Machine-learning estimates, not calculations

According to surrogate r2SCAN+rVV10, ZrGe2(010) covered by PtAl(100) has a work of separation W_sep of 2.5 J m-2.
At the surrogate r2SCAN+rVV10 level, I4/mmm Gd2BiO2(001) on R3m MoS2(0001) (remark: this method failed a lab check: work of separation) shows a work of separation W_sep of 2.2 J m-2.
According to surrogate r2SCAN+rVV10, LaBO3(101) covered by MoP(10-10) (remark: this method failed a lab check: work of separation) has a work of separation W_sep of 0.7 J m-2.
According to surrogate r2SCAN+rVV10, SrHg(111) covered by PdGa(110) has a work of separation W_sep of 1.9 J m-2.
According to surrogate r2SCAN+rVV10, Zr3O(0001) covered by Zr2Si(001) has a work of separation W_sep of 3.6 J m-2.
At the surrogate r2SCAN+rVV10 level, Te(10-10) covered by TiRu(110) (remark: this method failed a lab check: work of separation) shows a work of separation W_sep of 2.6 J m-2.
According to surrogate r2SCAN+rVV10, Ccce AuSn4(010) on Pm-3m Ti3AlC(100) has a work of separation W_sep of 2.3 J m-2.
According to surrogate r2SCAN+rVV10, WN(10-10) covered by TiB(001) has a work of separation W_sep of 3 J m-2.
At the surrogate r2SCAN+rVV10 level, HfSi2(010) covered by YCu5(10-10) shows a work of separation W_sep of 3.3 J m-2.
At the surrogate r2SCAN+rVV10 level, Fd-3m SrPd2(100) on P-43m Cu3NbS4(100) (remark: this method failed a lab check: work of separation) shows a work of separation W_sep of 1.9 J m-2.
At the surrogate r2SCAN+rVV10 level, rock salt-structured ZrN(110) covered by RuAl(110) (remark: this method has passed no lab check, and failed one on pairs that react) shows a work of separation W_sep of 3.5 J m-2.
According to surrogate r2SCAN+rVV10, AgAuF4(100) covered by BiOCl(001) has a work of separation W_sep of 0.3 J m-2.
According to surrogate r2SCAN+rVV10, Li2PdO2(011) covered by TaO2(100) (remark: this method failed a lab check: work of separation) has a work of separation W_sep of 2.5 J m-2.
At the surrogate r2SCAN+rVV10 level, GaSb(111)A covered by PbSe(111) shows a work of separation W_sep of 0.7 J m-2.
According to surrogate r2SCAN+rVV10, Co(0001) on Sc-ended ScB2(11−21) (aluminium diboride structure) (remark: this method has passed no lab check, and failed one on pairs that react) has a work of separation W_sep of 2.8 J m-2.
According to surrogate r2SCAN+rVV10, Bi2Te3(0001) covered by WSi2(110) (remark: this method failed a lab check: work of separation) has a work of separation W_sep of 1.5 J m-2.